| formula | space group | method | result |
|---|---|---|---|
| hexagonal molybdenum monocarbide | P63/mmc | ML-r²SCAN | mean linear thermal expansion at 300 K 5 ppm/K |
| tetragonal Mn3Ag13 | P4/mmm | ML-r²SCAN, quasi-harmonic to first order | mean linear thermal expansion at 300 K by r2SCAN 19 10⁻⁶/K |
| monoclinic NaY2Mg2AsS4 | C2/m | ML-r²SCAN, quasi-harmonic to first order | mean linear thermal expansion at 300 K by r2SCAN 14 10⁻⁶/K |
| tetragonal Mn2Nb9V2Sb | I4/mcm | ML-r²SCAN, quasi-harmonic to first order | mean linear thermal expansion at 300 K by r2SCAN 8 10⁻⁶/K |